Surrogate-model predictions (not calculations).

Calculations on the lithium silver cadmium iodide LiAgCdI₄ [#82] with ML-r²SCAN+rVV10 (remark: without LO-TO splitting) yield a maximum zone-center phonon frequency (no LO-TO splitting) of 276 cm-1.
Calculations on Ag₃Cr(TaO₄)₂ [#12] with ML-hybrid DFT (HSE06) yield a high-frequency dielectric constant of 4.7.
With ML-r²SCAN+rVV10, we obtain for a (010) slab of calcium magnesium oxide CaMg₃O₄ [#18] (from the bulk band edges) an E_vac − E_VBM of 4.9 eV.
Calculations on Si₀.₀₉₃₇₅Ge₀.₉₀₆₂₅/In₀.₃₁₂₅Ga₀.₆₈₇₅P, pseudomorphic on InP(001) with ML-HSE06 + spin-orbit coupling (remark: this method failed a lab check) yield a VBO (Si₀.₀₉₃₇₅Ge₀.₉₀₆₂₅ − In₀.₃₁₂₅Ga₀.₆₈₇₅P) of 0.8 eV.
With ML-hybrid DFT (HSE06), we obtain for V₂SO₆ [#65] a high-frequency dielectric constant of 4.5.
With an ML model of a dielectric-dependent hybrid + spin-orbit coupling, we obtain for Sr₀.₅Pb₀.₅SnO₃/Ba₀.₅Sr₀.₅Zr₀.₂₅Ti₀.₇₅O₃, pseudomorphic on SrZrO₃(001) (remark: this method failed a lab check) a CBO (Ba₀.₅Sr₀.₅Zr₀.₂₅Ti₀.₇₅O₃ − Sr₀.₅Pb₀.₅SnO₃) of 0.0 eV.
With ML-r²SCAN+rVV10 with HSE06 band edges, we obtain for Ga(010) on Sr-terminated orthorhombic perovskite-structured SrZrO₃(010) a φBn of 1.5 eV.
Calculations on K2Ca2(CO3)3 [R3] with ML-DFT (r2SCAN) yield an effective hole mass of 11 mₑ.
With ML-DFT-PBEsol, we obtain for a (011̄2) slab of barium beryllium sulfide BaBeS₂ [#152] an E_vac − E_VBM of 5.1 eV.
Calculations on ZrSi₂ on top of ZnO(0001̄) with ML-DFT (r2SCAN) yield an interfacial energy per unit area (γ_int) of -2.9 J m⁻².
With ML-RPBE, we obtain for a (211) slab of yttrium tungsten nitride Y₄WN₄ [#129] a RPBE ΔE_ads(*O) of -2.8 eV.
With ML-HSE06 + spin-orbit coupling, we obtain for In0.25Ga0.75Sb/AlAs0.3125Sb0.6875 on InP0.8125Sb0.1875(001) (remark: this method failed a lab check) a CBO (AlAs₀.₃₁₂₅Sb₀.₆₈₇₅ − In₀.₂₅Ga₀.₇₅Sb) of 0.3 eV.
With ML-DFT-PBEsol, we obtain for intermetallic CuBe [#63] a rigidity modulus of 75 GPa.
With ML-DFT (r2SCAN), we obtain for a (112̄0) slab of intermetallic NaCaPd₄Ga₄ [#160] a surface energy of 0.9 J m⁻².
With ML-r²SCAN+rVV10, we obtain for a CuBSe₂(101)/Au(100) junction (remark: this method failed a lab check) an ideal work of separation of 1.4 J m⁻².
With ML-r²SCAN+U, we obtain for a (310) slab of yttrium molybdenum iron oxide YMo₃Fe₄O₁₂ [#204] (from the bulk band edges) an E_vac − E_VBM of 5.1 eV.
Calculations on HfSi on AlN(000-1) with ML-DFT (r2SCAN) yield an interfacial energy per unit area (γ_int) of 2.3 J m⁻².
Calculations on a neutral O vacancy (VO) in sodium uranium oxide Na₆UO₆ [#166] (oxygen-rich environment) with ML-DFT (r2SCAN) yield a ΔEf of 5.0 eV.
Calculations on N at the O position (NO) in SrCa(CO₃)₂ [#26] with ML-r²SCAN with HSE06 band edges (remark: further charges may be stable) yield an acceptor ionization energy (0/-) of 2.9 eV.
With ML-BEEF-vdW, on RPBE's structures, we obtain for a (100) slab of scandium palladium telluride ScPdTe [#198] a CO adsorption energy (BEEF-vdW) of -0.9 eV.
With ML-hybrid DFT (HSE06), we obtain for GeOS [#52] an estimated band gap Eg of 3.9 eV.
With ML-hybrid DFT (HSE06), we obtain for BaCa₄Lu₃Sn₆O₂₀ [#2] an estimated band gap Eg of 0.4 eV.
Calculations on the Cu host with F solute at T = 600 K with ML-DFT (r2SCAN) yield a free energy of grain boundary segregation of -0.9 eV.
With ML-DFT (r2SCAN), we obtain for Fr4PaBrF12 [P-1] a bulk elastic modulus of 18 GPa.
With ML-HSE06 + spin-orbit coupling, we obtain for Si₀.₃₇₅Ge₀.₆₂₅/Si₀.₇₈₁₂₅Ge₀.₂₁₈₇₅, pseudomorphic on Si(001) (remark: this method failed a lab check) a VBO (Si₀.₃₇₅Ge₀.₆₂₅ − Si₀.₇₈₁₂₅Ge₀.₂₁₈₇₅) of 0.4 eV.
Calculations on non-crystalline C₆₇H₃₃ (ρ = 2.630 g/cm³) with ML-r²SCAN+rVV10 (remark: a learned potential made the glass) yield an E-modulus of 472 GPa.
Calculations on Sc₇Se₃S₅ [#42] with ML-DFT (r2SCAN) yield a formation energy per atom of -2.1 eV atom⁻¹.
With ML-DFT (r2SCAN), we obtain for non-crystalline 64.9SiO₂-28.4B₂O₃-6.8Al₂O₃ (mol%) (remark: a learned potential made the glass) a static relative permittivity εr of 3.8.
With ML-DFT (r2SCAN), we obtain for a (100) slab of dysprosium tantalum oxide DyTaO₄ [#141] a surface energy of 0.8 J m⁻².
With ML-r²SCAN+U, we obtain for the beryllium oxide BeO [#186] (remark: without LO-TO splitting) a maximum zone-center phonon frequency (no LO-TO splitting) of 884 cm-1.
Calculations on In3AsSe3 [Pmn21] with ML-r²SCAN+rVV10 yield a bulk elastic modulus of 32 GPa.
Calculations on a (310) slab of AlAs₃O₆ [#36] with ML-RPBE yield a RPBE ΔE_ads(*Cl) of 0.3 eV.